Estimates, from a fitted model

Columns: ML-estimated mean atomic volume [Å³]; ML-estimated energy of formation [eV/atom]; ML-estimated bulk modulus [GPa]; ML-estimated linear thermal expansion coefficient [10⁻⁶ K⁻¹]; ML-estimated highest phonon frequency [THz]
Ca₃Ge₂N₂ 18.91, -0.85, 71, 15, 19.8
GdNi₂Ru₁₀ 14.48, -0.03, 240, 7.8, 8.53
W0.7Ta0.3 16.52, -0.08, 280, 5.3, 6.74
Li₂Se₀.₂₅S₀.₇₅OF₄ (Cmcm, orthorhombic) 12.42, -2.40, 23, 31, 33.3
NdTa₅O₁₄ 12.45, -3.22, 200, 5.4, 27.8
H₂SrCIO 17.70, -1.24, 23, 24, 90.9
La3.4Cr0.6Se3O4 19.80, -2.91, 80, 12, 16.1
As0.4CrP1.6 13.42, -0.40, 170, 9, 14.8